Formula; Method; Interfacial energy σ [J m⁻²]
RhPb/AlSb(001) Schottky junction; ML-r2SCAN; 0.06
YB2/H-terminated diamond(111) Schottky junction; ML-r2SCAN; 0.72
ZrGe2 on AlN(10-10); ML-r2SCAN; 1.81
ZrNi3/ZnSe(001) Schottky junction; ML-r2SCAN; 0.70